# A fitted model's guesses for real and hypothetical materials

Calculations on diffusion of interstitial Cr in NiCrO3 (space group P-1, No. 2) (ion charge: 2, path: the easiest) with ML-r²SCAN on a learned potential's paths yield a migration barrier of 1.39 eV.

With ML-r²SCAN+rVV10, we obtain for the Au(001)–B-terminated AlB2(10−14) interface (remark: this method failed a lab check) a work of separation of 2.62 J/m².

With ML-r2SCAN meta-GGA, we obtain for the (101) Y3Sc15MnIn surface (space group P4/mmm, No. 123) a surface energy of 1.24 J/m2.

Calculations on migration of the Ag vacancy in Ag3Bi3TiS8 (space group R-3m, No. 166) (ion charge: 2, path: the easiest) with ML-HSE06 on a learned potential's paths yield a migration barrier of 0.60 eV.

With ML-r²SCAN with HSE06's shift, we obtain for amorphous 48.9SiO2·40CaO·11.1La2O3 (remark: a learned potential made the glass; this method failed a lab check) an estimated Tauc gap of 6.22 eV.

With ML-r²SCAN+rVV10, we obtain for a neutral S vacancy in Ca2Cd2Sb2S (space group R-3m) (S-rich) a formation energy of 5.19 eV.

Calculations on YZr4ScCuAg (space group I-4m2, No. 119) with ML-r2SCAN meta-GGA yield a plasma frequency of 2.70 eV.

Calculations on the (112) MoGa3 surface (space group Immm, No. 71) with ML-r2SCAN meta-GGA yield a work function of 4.43 eV.

Calculations on ScAlZn6Bi4As4 (space group Cmcm, No. 63) with ML-r2SCAN meta-GGA yield a plasma frequency of 2.40 eV.

Calculations on the O-terminated diamond(111)–ScGe interface with ML-r2SCAN meta-GGA yield an interface energy of -6.48 J/m².

Calculations on Mg0.3125Cd0.0625Zn0.625O/Mg0.25Cd0.0625Zn0.6875O on GaN(0001) with ML-HSE06 with spin–orbit coupling (remark: this method failed a lab check) yield an electron barrier from the first layer into the second of -0.09 eV.

With ML-r2SCAN meta-GGA, we obtain for the (110) surface of Be2La2MgZr3O12 (space group P1) a surface energy of 1.27 J/m2.

With ML-r²SCAN+rVV10, we obtain for amorphous Ge73Pb19W8 oxide (remark: a learned potential made the glass) a Young's modulus of 41.9 GPa.

Calculations on amorphous Ge23Se37Te30S10 with ML-r²SCAN+rVV10 (remark: a learned potential made the glass) yield a Young's modulus of 16.2 GPa.

Calculations on a dilute Sr solute in Sn (space group Fd-3m) with ML-r2SCAN meta-GGA yield a heat of solution from its element of -0.03 eV.

Calculations on Ba2NiAlN3 (space group Pmc21) with ML-r2SCAN meta-GGA yield an estimated band gap of 0.62 eV.

With ML-r2SCAN meta-GGA, we obtain for ordered Zr0.5Ti0.5B2 (space group Immm, No. 71) a plasma frequency of 4.11 eV.

Calculations on Hf3V8CoMo4 (space group P4/mmm, No. 123) with ML-r2SCAN meta-GGA yield an estimated band gap of 0.00 eV.

Calculations on the Pd(Ta) alloy at 850 K with ML-r2SCAN meta-GGA yield a free energy of segregation to grain boundaries of -0.03 eV.

With ML-r2SCAN meta-GGA, we obtain for a-Si0.78Mg0.22O1.57N0.14 (remark: a learned potential made the glass) a formation energy of -2.73 eV/atom.

Calculations on the (121) BiSbTeS2 surface (space group Pnma, No. 62) with ML-r²SCAN+rVV10 yield an ionization potential of 5.41 eV.

With ML-r²SCAN+rVV10, we obtain for LaY2ScTe2 (space group P4/nmm, No. 129) an estimated band gap of 0.00 eV.

With ML-r2SCAN meta-GGA, we obtain for a-Ag32Te68 (remark: a learned potential made the glass) a static dielectric constant of 34.7.

Calculations on Cu2IrPt2WAu10 (space group P1, No. 1) with ML-r2SCAN meta-GGA yield a plasma frequency of 3.83 eV.